A fitted model's guesses for materials that may not exist

[ML-r2SCAN with HSE06's shift] a-(SnO2)0.561(SiO2)0.243(ZnO)0.138(In2O3)0.058 (remark: a learned potential made the glass; this method failed a lab check): predicted Tauc bandgap Eg = 2.79 eV
[ML-r2SCAN] Sc4SnFe2In in R-3m: ħω_p = 2.79 eV
[ML-HSE06] C3IrS8 in P-4m2: predicted band-gap energy = 0.00 eV
[ML-r2SCAN] SiO2/HfO2 (amorphous, oxide dipole layer with Y/Ge = 75/25) (remark: a learned potential made the glass; this method failed a lab check; the HfO2 is largely crystalline): threshold-voltage change (ΔVTH) = -0.306 V
[ML-r2SCAN] Y2MgZn16 in #160, (01-15) face: surface energy γ = 1.26 J m⁻²
[ML-HSE06] Gd15Bi16ScO48 in #146, (21-31) face, from the bulk band edges: E_vac − E_VBM = 5.79 eV
[ML-HSE06] RuGe in #198: optical dielectric constant = 24.0
[ML-HSE06] Ho3Nb2InO11 in #139, (001) face, from the bulk band edges (remark: 4f levels left out): E_vac − E_VBM = 8.08 eV
[ML-HSE06+SOC] junction between GaSb and In0.9375Al0.0625As0.125P0.875 on InP(001) (remark: this method failed a lab check): conduction band discontinuity ΔEc (positive if higher in In0.9375Al0.0625As0.125P0.875) = -0.52 eV
[ML-r2SCAN] Na2TiN2 in #12, (100) face: E_vac − E_VBM = 2.45 eV
[ML-HSE06] Zr3Ni3Sb4 in #220: predicted band-gap energy = 0.78 eV
[ML-HSE06] Na22Ge4S9 in #1: optical dielectric constant = 4.64
[ML-r2SCAN+rVV10] amorphous Sb54Se6S29Te11 (remark: a learned potential made the glass): formation energy E_f = -0.06 eV atom⁻¹
[ML-r2SCAN] Be5Au/CdTe (001) Schottky junction: interface energy per unit area = 0.89 J m⁻²
[ML-r2SCAN+rVV10] CsDyZnTe3 in #63, (010) face: surface energy γ = 0.29 J m⁻²
[ML-r2SCAN] Ca3FeGa3 in #12: ħω_p = 2.07 eV